compound & symmetry & system & method & remark & result \\
\hline
orthorhombic Ba5U2Zn2RuO17 & Pmmn & - & ML-r²SCAN & - & gap to the next-higher conduction band 0.0 eV \\
monoclinic Ca2Se2Co7 & C2/m & - & ML-HSE06, of the electrons alone, at long wavelengths & - & refractive index (RI) 3.2 \\
cubic La3InSe5S3 & Fm-3m & - & ML-HSE06 & - & bandgap calculated with spin–orbit coupling (SOC) 0.9 eV \\
rhombohedral Ba2Pt6AlSi & R-3m & - & ML-r²SCAN & - & real part of the dielectric function at 633 nm 2 \\
(02-1) triclinic K7Al4Te8Au surface & P1 & - & ML-r2SCAN+rVV10 & - & predicted electronic band gap of the surface 1.6 eV \\
tetragonal ZrAu5Sn & P4/mmm & - & ML-r²SCAN & - & bandgap calculated with spin–orbit coupling (SOC) 0.0 eV \\
tetragonal BaPu3Te2 & P-4m2 & - & ML-r2SCAN+rVV10 & - & magnetic moment 0.51 μB/atom \\
Fr4Zn2CdSb4P2 & F222 & - & ML-r2SCAN+rVV10 shifted to the HSE06 gap & - & long-wavelength Δn 0.5 \\
AlSb/InAlAs (In fraction 0.6875) heterostructure, (110) orientation, at the in-plane lattice constant of GaSb & - & - & ML-HSE06 with spin–orbit coupling & - & predicted energy gap of AlSb 1.4 eV \\
monoclinic disodium tetrafluoroberyllate & C2/c & - & ML-r²SCAN & - & vibrational free energy at 200 K 47 meV atom⁻¹ \\
tetragonal La7YLu8Te8O16 & P4_2/mnm & - & ML-r²SCAN & - & effective mass of electrons along the crystallographic c axis 2.4 mₑ \\
trigonal indium antimony telluride & P-3m1 & - & ML-r2SCAN+rVV10 & - & Debye temperature TD 209 K \\
orthorhombic MgCo2F6 & Pnnm & - & ML-r2SCAN+U shifted to the HSE06 gap & - & refractive-index anisotropy at 589 nm 0.03 \\
trigonal YAu2GaAl2 & P-3m1 & - & ML-r²SCAN & - & vF,rms 8 ×10⁵ m/s \\
rhombohedral MgHf2Ir9 & R-3m & - & ML-r²SCAN & - & spin polarization of the current 3 % \\
amorphous Ti44Hf37Zr19 oxide & - & - & ML-r2SCAN+rVV10 & a learned potential made the glass & mean bond distance 2.05 Å \\
monoclinic TiO(SO3) & P2_1/c & - & ML-r2SCAN+U & - & C33 101 GPa \\
rhombohedral Hf3Ti5C4 & R3m & - & ML-r²SCAN & - & imaginary part of the interband dielectric function at 1.25 eV 21 \\
GaBiMoO6 & P-1 & - & ML-r²SCAN & - & cohesive energy Ec 5.0 eV/atom \\
Dy2MgS4 & C2/m & - & ML-r2SCANh & 4f levels left out & predicted minimum direct energy gap 3.0 eV \\
monoclinic NaAgBe2F6 & C2/c & - & ML-r2SCAN shifted to the HSE06 gap & - & refractive-index anisotropy at 589 nm 0.010 \\
rhombohedral lithium metavanadate & R-3 & at 300 kelvin & ML-r²SCAN & - & median heat-carrier lifetime 2.5 ps \\
trigonal La2Pt4IrB3 & P31m & - & ML-r²SCAN & - & speed of sound (transverse waves) 2.0 km/s \\
monoclinic TaMn7Ni8As8 & Pm & - & ML-r²SCAN & - & abs(P(EF)) 17 % \\
monoclinic Sr2SiTiO6 & P2_1/c & at 300 kelvin & ML-r²SCAN & - & lattice thermal conductivity along [001] 6 W/m-K \\
trigonal La3Bi3B2O12 & P-3 & - & ML-HSE06 & - & bandgap calculated with spin–orbit coupling (SOC) 3.4 eV \\
(100) orthorhombic Rb2PdBr2Cl2 surface & Cmce & from the bulk band edges & ML-HSE06 & - & CBM depth below vacuum 3.1 eV \\
tetragonal SrCaSc2F10 & I4/mmm & - & ML-r²SCAN & - & r2SCAN Eg w/o SOC 6.7 eV \\
orthorhombic Zr3IrAl & Cmcm & - & ML-r²SCAN & - & DOS at the Fermi level (SOC included) 0.8 per eV per atom \\
hexagonal InGaO3(11-20)/rhombohedral KPrS2(0001) stack & - & - & ML-r2SCAN+rVV10 & - & interface dipole potential step ΔV 2.2 eV \\
tetragonal MgZr5Zn4 & P4/mmm & - & ML-r²SCAN & - & lowest plasmon excitation energy 15 eV \\
Ho3AlS6 & Cmc21 & - & ML-r²SCAN & - & maximum e31,f of a clamped film 0.17 C/m2 \\